Crystal; Space group; Case; Method; Remark; Result
tetragonal La4ThBi5; I4/m; (100) slab; ML-r2SCAN+rVV10; -; surface energy 0.83 J m-2
monoclinic ZrNb2Te6; C2/m; -; ML-DFT (r2SCAN); -; formation energy from the elements -0.68 eV atom⁻¹
InAlP2(001) covered by Er3Si5; -; -; ML-DFT (r2SCAN); -; interface energy -0.19 J m-2
triclinic Cu2PuBr8; P-1; -; ML-r2SCAN+rVV10; -; valence-band hole effective mass 4.2 m_e
trigonal Y3CNSe; P3m1; -; ML-HSEsol; -; predicted bandgap 0.50 eV
triclinic KGaP2O7; P-1; -; ML-DFT (r2SCAN); -; electron effective mass m* 0.53 m_e
amorphous Ge0.75Hf0.25O2; -; -; ML-r2SCAN+rVV10; a learned potential made the glass; Young's modulus 65 GPa
amorphous Si0.38H0.27C0.21N0.14 (2.372 g/cc); -; -; ML-r2SCAN+rVV10; a learned potential made the glass; formation energy per atom (E_form) -0.22 eV atom⁻¹
rhombohedral Sc4La9N3; R-3m; -; ML-DFT (r2SCAN); -; intrinsic resistivity at 300 K 167 μΩ-cm
amorphous Ti55Ta23Al22 oxide; -; -; ML-r2SCAN with HSE06's shift; "a learned potential made the glass; this method failed a lab check"; predicted Tauc gap energy ET 4.19 eV
LaCu2AlSe4; P3121; temperature: 300; ML-DFT (r2SCAN); -; isotopically pure average lattice thermal conductivity at 300 K (r2SCAN, BTE) 1.10 W/(m·K)
rhombohedral SrSnP3; R-3m; Sr vacancy (v_Sr) diffusion, ion charge: 3, path: the easiest; ML-HSE06 on a learned potential's paths; -; E_mig 1.25 eV